ML estimates for real and hypothetical materials:

| crystal | space group | theory | result |
|---|---|---|---|
| manganese zirconium oxide (Mn2ZrO3) | No. 189 | ML-r2SCAN, quasi-harmonic to first order | mean linear thermal expansion at 300 K by r2SCAN 9.9 10⁻⁶/K |
| intermetallic La6CoZnIn2 | No. 148 | ML-r2SCAN, quasi-harmonic to first order | mean linear thermal expansion at 300 K by r2SCAN 11.5 10⁻⁶/K |
| Na3(OH)Te | No. 1 | ML-DFT (r2SCAN) | mean linear thermal expansion at 300 K 31.1 ppm/K |
| gadolinium yttrium molybdenum oxide (GdYMoO6) | No. 15 | ML-DFT (r2SCAN) | mean linear thermal expansion at 300 K 8.6 ppm/K |
| chromium manganese silicide (CrMnSi) | No. 189 | ML-r2SCAN, quasi-harmonic to first order | mean linear thermal expansion at 300 K by r2SCAN 12.6 10⁻⁶/K |
| Ta2Ti6Si3C2N5 | I23 | ML-DFT (r2SCAN) | mean linear thermal expansion at 300 K 7.0 ppm/K |
| Ca3Si9Pd2Rh | No. 107 | ML-r2SCAN, quasi-harmonic to first order | mean linear thermal expansion at 300 K by r2SCAN 11.9 10⁻⁶/K |
| neodymium indium tungsten oxide (Nd3In3WO8) | No. 83 | ML-r2SCAN+rVV10, quasi-harmonic to first order | mean linear thermal expansion at 300 K by r2SCAN 8.3 10⁻⁶/K |
| iron germanide (FeGe2) | No. 180 | ML-r2SCAN, quasi-harmonic to first order | mean linear thermal expansion at 300 K by r2SCAN 16.3 10⁻⁶/K |
| MgAlGeP3 | No. 9 | ML-r2SCAN, quasi-harmonic to first order | mean linear thermal expansion at 300 K by r2SCAN 4.4 10⁻⁶/K |
| zinc scandium aluminum oxide (Zn3ScAlO6) | No. 160 | ML-r2SCAN, quasi-harmonic to first order | mean linear thermal expansion at 300 K by r2SCAN 4.5 10⁻⁶/K |
| yttrium zirconium silicide (YZr2Si6) | No. 189 | ML-DFT (r2SCAN) | mean linear thermal expansion at 300 K 10.2 ppm/K |
| Y3Te4 | Pa-3 | ML-r2SCAN, quasi-harmonic to first order | mean linear thermal expansion at 300 K by r2SCAN 11.8 10⁻⁶/K |
| lanthanum gold silicide (LaAu4Si2) | No. 173 | ML-r2SCAN, quasi-harmonic to first order | mean linear thermal expansion at 300 K by r2SCAN 14.1 10⁻⁶/K |
| Zr2Ta4Nb5Ru2 | P42/mmc | ML-DFT (r2SCAN) | mean linear thermal expansion at 300 K 5.9 ppm/K |
| tantalum germanide (Ta5Ge) | No. 147 | ML-r2SCAN, quasi-harmonic to first order | mean linear thermal expansion at 300 K by r2SCAN 6.7 10⁻⁶/K |
| Ba2InNbO6 | P4mm | ML-DFT (r2SCAN) | mean linear thermal expansion at 300 K 8.9 ppm/K |
| intermetallic Nb6AuAl | No. 200 | ML-r2SCAN, quasi-harmonic to first order | mean linear thermal expansion at 300 K by r2SCAN 7.4 10⁻⁶/K |
| PbB2O4 | No. 13 | ML-DFT (r2SCAN) | mean linear thermal expansion at 300 K 10.5 ppm/K |
| tantalum iridium boride (TaIr2B2) | No. 9 | ML-r2SCAN, quasi-harmonic to first order | mean linear thermal expansion at 300 K by r2SCAN 5.8 10⁻⁶/K |
| ScTaInC | P-6m2 | ML-r2SCAN, quasi-harmonic to first order | mean linear thermal expansion at 300 K by r2SCAN 7.4 10⁻⁶/K |
| C4H2CsN3O4 | No. 14 | ML-r2SCAN, quasi-harmonic to first order | mean linear thermal expansion at 300 K by r2SCAN 24.1 10⁻⁶/K |
| Cu2ZnSnS4 | I-42m | ML-DFT (r2SCAN) | mean linear thermal expansion at 300 K 9.7 ppm/K |
| hafnium aluminum boride (Hf3AlB8) | No. 191 | ML-r2SCAN, quasi-harmonic to first order | mean linear thermal expansion at 300 K by r2SCAN 6.4 10⁻⁶/K |
| NPdZn2 | No. 59 | ML-r2SCAN, quasi-harmonic to first order | mean linear thermal expansion at 300 K by r2SCAN 13.6 10⁻⁶/K |
| BiHf7Si7BO32 | No. 4 | ML-r2SCAN, quasi-harmonic to first order | mean linear thermal expansion at 300 K by r2SCAN 2.9 10⁻⁶/K |
| ordered Ge0.125Si0.875 | No. 121 | ML-DFT (r2SCAN) | mean linear thermal expansion at 300 K 3.4 ppm/K |
| Ca6LaYPt8 | P-6 | ML-r2SCAN, quasi-harmonic to first order | mean linear thermal expansion at 300 K by r2SCAN 13.2 10⁻⁶/K |
| LiSc2O | R-3m | ML-DFT (r2SCAN) | mean linear thermal expansion at 300 K 15.8 ppm/K |
| Ta3CuNi2AgN5 | Cmmm | ML-r2SCAN, quasi-harmonic to first order | mean linear thermal expansion at 300 K by r2SCAN 7.5 10⁻⁶/K |
| scandium hafnium iridium oxide (Sc3HfIr8O4) | No. 221 | ML-r2SCAN, quasi-harmonic to first order | mean linear thermal expansion at 300 K by r2SCAN 7.4 10⁻⁶/K |
| Sr2MgGe2O7 | P-421m | ML-r2SCAN, quasi-harmonic to first order | mean linear thermal expansion at 300 K by r2SCAN 10.2 10⁻⁶/K |